The numbers that follow are not calculations or measurements: all are machine-learned estimates of what the specified method would give. Some random noise has been added.

ML-r2SCAN+rVV10 predicts the work of separation (relaxed, with the impurity staying on whichever surface gives the lower energy) for Ag (111) on Si-terminated A15-type V3Si (111) with 1/3 ML of fluorine where the two meet (remark: this method has passed no lab check, and failed one on pairs that react) to be 0.9 J/m2.
In the ML-HSE06 description of a dopant-vacancy complex of composition PGaV in diamond cubic Si (Fd-3m) (remark: all defects neutral), the cumulative binding energy is 3.0 eV.
Entry for CuPd (110)/rutile-type IrO2 (100) with 7.1 carbon atoms per square nanometre between film and substrate (remark: not checked against measurements): ML-r²SCAN relaxed work of separation (cost per unit area of detaching the film, with the impurity on the more favourable face) = 1.27 J/m2.
The ML-HSE06 functional places the complex binding energy (positive = bound) for neutral defects for the gold-sulfur pair (Au_i–S_Ge) in zincblende SiGe (alloy with ordered site occupancy) at 1.8 eV.
Using ML-HSE06, we find that the E_bind (neutral defects, positive = bound) for interstitial Zn complexed with Ta at the Si position (Zn_i–Ta_Si) in zinc blende Si0.5Ge0.5 (F-43m, alloy in an ordered configuration) is 3.00 eV.
The ML-r²SCAN prediction for the segregation energy (negative when the best interface site is more stable than a site inside the semiconductor) of an interface between K and Si (001) containing germanium at a site normally held by Si (remark: an idealized interface) is about -0.2 eV.
The ML-r²SCAN value of the work of separation for Pb (001) on caesium chloride-type RuSi (110) with an amount of silicon equivalent to 1.08 ML trapped beneath the film (remark: not checked against measurements) is 0.64 J/m2.
As for the Ni (111)-on-Hf-terminated orthorhombic perovskite-type SrHfO3 (101) interface carrying chlorine at 0.43 monolayer coverage (remark: not checked against measurements), the work of separation with ML-r²SCAN comes out at 0.2 J/m2.
If you need the impurity-modified work of separation for niobium monoxide-type NbO (110) coated with Cr (110), with an amount of nitrogen equivalent to 0.83 ML at the boundary (remark: not checked against measurements), ML-r²SCAN gives 3.4 J/m2.
Entry for the B4V complex in diamond-cubic Ge (Fd-3m) after capturing the O_i defect (remark: all defects neutral): ML-HSE06 interstitial-to-cluster binding energy = 2.98 eV.
Note that the ML-HSE06 pair binding energy (neutral defects, energy released on pairing) for an oxygen–antimony defect pair (O_i–Sb_Zn) in wurtzite ZnO (P63mc, No. 186) is about 3.0 eV.
For the interstitial binding energy (relative to the existing neutral cluster and a distant neutral interstitial, positive if bound) for interstitial scandium added to a vacancy whose nearest neighbours include one As in diamond cubic Si (Fd-3m), the ML-HSE06 value is about 3.5 eV.
For an interface between Sr5Ge3 and Si (110) containing the molybdenum interstitial (remark: an idealized interface), ML-r²SCAN gives the segregation energy (energy change on moving the dopant from inside the semiconductor to its most stable interface site) as about -1.95 eV.
In the ML-r²SCAN description of interstitial cobalt placed at the Cd (hcp)-on-Si (110) interface (remark: an idealized interface), the dopant segregation energy (best interface site relative to the semiconductor interior, negative if the interface is preferred) is -0.75 eV.
As for the Ni (001)-on-B-type pentoxide-type Nb2O5 (110) interface carrying nitrogen at 2/3 monolayer coverage (remark: this method failed a lab check: a work of adhesion's change between two substrates), the work of separation (relaxed separated slabs minus the joined interface, per unit area, with the impurity on its preferred side) with ML-r2SCAN+rVV10 comes out at 0.5 J/m2.
What does ML-HSE06 give for the interstitial trapping energy of interstitial ruthenium held at the InV cluster in diamond-cubic Ge (Fd$\bar{3}$m, No. 227) (remark: all defects neutral)? 3.0 eV.
With exchange and correlation described by ML-HSE06, the association energy (positive means attraction) for neutral defects for Hf on Zn's site next to interstitial W in zinc-blende ZnSe (F-43m) is 1.0 eV.
Density functional theory with ML-HSE06 puts the complex binding energy for neutral defects (energy released on pairing) for a Moᵢ-La_{Si} pair in diamond cubic silicon (Fd3̄m) at 2.27 eV.
